ML-DFT-HSE06 gives a (012)-oriented MnTlF<sub>3</sub> surface (No. 2) (from the bulk band edges) an E<sub>vac</sub> − E<sub>VBM</sub> of 5.8 eV. ML-DFT-r2SCAN gives the Ru<sub>3</sub>Tc–a-HfO<sub>2</sub> interface (remark: a learned potential made the glass) a rigid work of separation of 2.1 J/m². ML-DFT-r2SCAN predicts that ZrMnMg2Ge2Al2 (P-4m2) has a G-modulus of 51 GPa. ML-DFT-r2SCAN predicts that the point defect V<sub>Rh</sub><sup>×</sup> in Na<sub>2</sub>MgRhF<sub>8</sub> (No. 59) (Rh-rich) has an E<sub>form</sub> of 8.9 eV. ML-r2SCAN with HSE06 band edges predicts that HfZn<sub>2</sub>/Si(111) (remark: this method failed a lab check) has an E<sub>c</sub> − E<sub>F</sub> at the interface of 0.4 eV. ML-DFT-r2SCAN gives 59.6MgO-28.1SiO<sub>2</sub>-12.4La<sub>2</sub>O<sub>3</sub> glass (mol%) (remark: a learned potential made the glass) a static dielectric constant of 12. ML-DFT-HSE06 gives Cd3SrO4 (Pmmm) an estimated bandgap energy of 1.2 eV. ML-DFT-r2SCAN predicts that C10H6F4I2N2S (P-1) has a m<sub>h</sub> of 6 m0.